Q: What does ML-r²SCAN give for BaCo3Ge2 in P63/mmc?
A: The ε2^inter(0.5 eV) is 43.

Task: estimate the ML-r²SCAN result for V5Ni2C3 in R-3m.
Answer: ε2^inter(0.5 eV) 80